Surrogate-model predictions

Formula & Symmetry & System & Functional & Remark & Result \\
\hline
bixbyite In2O3 & - & Ni_i-O_i complex & surrogate HSE06 & shallow levels aren't counted & ε(+2/0) above the valence band maximum 1.61 eV \\
rutile GeO2 & - & 1NN complex of the Ca-on-Ge substitution with the Si-on-Ge substitution & ML-estimated HSE06 & shallow levels aren't counted & transition level above valence band (+1/0) 0.36 eV \\
o-HfO2 & Pca21 & Ni_Hf-V_O pair & ML-predicted HSE06 & shallow levels aren't counted & transition level above valence band (0/-1) 4.23 eV \\
4H-SiC & - & nearest-neighbor pair of a C interstitial and substitutional Ru on the Si sublattice & ML-predicted HSE06 & shallow levels aren't counted & thermodynamic 0/-1 level above the valence band 2.33 eV \\
β-Si3N4 & - & P_Si-Be_i pair & ML-predicted HSE06 & shallow levels aren't counted & -2/-3 level, VBM-referenced 5.08 eV \\
InGaZnO4 & P2/m & one Cd atom in place of a host In atom and a single O interstitial on neighbouring sites, an ordered alloy & ML-HSE06 & shallow levels aren't counted & ε(0/-1) referenced to the valence band edge 1.42 eV \\
θ-Al2O3 & - & interstitial Co atom in the first coordination shell of the Na interstitial & surrogate HSE06 & shallow levels aren't counted & position of the +1/0 level above the VBM 5.39 eV \\
ceria (CeO2) & Fm-3m & 1NN complex of P occupying one Ce site with a single F interstitial & ML-predicted HSE06 & shallow levels aren't counted & +2/+1 ionization level above the VBM 0.48 eV \\
rhombohedral LaAlO3 & - & nearest-neighbor pair of tungsten in place of one aluminum atom and arsenic in place of one aluminum atom & ML-predicted HSE06 & shallow levels aren't counted & location of ε(0/-1) above the valence band edge 4.53 eV \\
cubic diamond (C) & - & 1NN complex of a single N interstitial with a single Be atom replacing C & ML-estimated HSE06 & shallow levels aren't counted & transition level for -1/-2 relative to the VBM 5.08 eV \\
quartz (SiO2) & P3221 & Na on Si's site next to interstitial H & surrogate HSE06 & shallow levels aren't counted & thermodynamic charge transition level (-1/-2) from the valence band 3.63 eV \\
ZnTe & F-43m & single Ta atom replacing Zn immediately neighbouring a single F interstitial & estimated HSE06 & shallow levels aren't counted & ε(0/-1) above the valence band maximum 2.04 eV \\
2H-WSe2 & - & Ba on W's site next to O on Se's site & estimated HSE06 & shallow levels aren't counted & E(0/-1) − E_VBM 0.59 eV \\
bulk hexagonal BN & - & S on the N site beside Lu replacing a B atom & ML-estimated HSE06 & shallow levels aren't counted & +2/+1 ionization level above the VBM 0.22 eV \\
alpha-GaN & - & In on Ga's site next to K on Ga's site & estimated HSE06 & shallow levels aren't counted & transition level above valence band (0/-1) 1.13 eV \\
HfZrO4 & Pc & interstitial O atom and B on the Hf sublattice on neighbouring sites, an ordered alloy & estimated HSE06 & shallow levels aren't counted & position of the -1/-3 level above the VBM 2.47 eV \\
SiGe, ordered as zinc blende (the real alloy is random) & - & Sn occupying one Si site immediately neighbouring Cu at a site normally held by Si & surrogate HSE06 & shallow levels aren't counted & -1/-2 thermodynamic level (from VBM) 0.65 eV \\
wurtzite ZnO & - & first-neighbour pair formed by Ta at a site normally held by Zn and B at a site normally held by Zn & estimated HSE06 & shallow levels aren't counted & transition level above valence band (+3/+2) 1.84 eV \\
Si-I & - & substitutional Ag on the Si sublattice paired with interstitial Si & ML-HSE06 & shallow levels aren't counted & +1/0 charge-state transition energy above the VBM 0.67 eV \\
w-AlN & - & Zr in place of one Al atom beside O at a N site & ML-estimated HSE06 & shallow levels aren't counted & -1/-2 thermodynamic level (from VBM) 5.32 eV \\
rutile (TiO2) & - & Y substituting for Ti next to an extra, interstitial K atom & ML-HSE06 & shallow levels aren't counted & thermodynamic charge transition level (+1/0) from the valence band 0.35 eV \\
hexagonal La2O3 & - & rhenium on the lanthanum site paired with an iron interstitial & estimated HSE06 & shallow levels aren't counted & transition level above valence band (+3/+2) 2.83 eV \\
zircon-type HfSiO4 & - & Ga_Si-Zr_Si complex & surrogate HSE06 & shallow levels aren't counted & +1/0 level, VBM-referenced 0.4 eV \\
2H-WS2 & P63/mmc & extra O atom between lattice sites in the first coordination shell of H at an interstitial site & ML-predicted HSE06 & shallow levels aren't counted & E(+1/-1) − E_VBM 0.64 eV \\
B1 MgO & - & complex of substitutional C on the Mg sublattice and Cl replacing an O atom & ML-HSE06 & shallow levels aren't counted & -2/-3 level relative to the VBM 6.24 eV \\
monoclinic ZrO2 & P21/c & Ag on Zr's site next to Si on Zr's site & ML-HSE06 & shallow levels aren't counted & energy of the 0/-1 transition above the valence band top 0.96 eV \\
cubic Y2O3 & Ia-3 & interstitial Co atom as a nearest neighbour of substitutional Ge on the Y site & ML-estimated HSE06 & shallow levels aren't counted & position of the +4/+3 level above the VBM 0.72 eV \\
bulk 2H-MoS2 & - & Ta-on-Mo substitution paired with Ag on the Mo sublattice at nearest-neighbour distance & surrogate HSE06 & shallow levels aren't counted & ε(-1/-2) above the valence band maximum 0.82 eV \\
sinoite (Si2N2O) & - & single Ba atom replacing Si paired with P on the Si sublattice at nearest-neighbour distance & estimated HSE06 & shallow levels aren't counted & location of ε(+1/0) above the valence band edge 1.5 eV \\
zinc-blende GaAs & - & single Be atom replacing Ga and substitutional Na on the Ga site side by side & ML-predicted HSE06 & shallow levels aren't counted & -1/-2 level relative to the VBM 0.4 eV \\